{"compound": "R-3m KYS2(0001) on a P21/m TiS3(10-1) substrate", "method": "ML-r²SCAN+rVV10", "remark": "this method failed a lab check", "work of separation per unit area [J m-2]": 0.33}
{"compound": "C2/c LaNbO4(110) on Pnma Zr3N4(100)", "method": "ML-r²SCAN+rVV10", "remark": "this method failed a lab check", "work of separation per unit area [J m-2]": 1.60}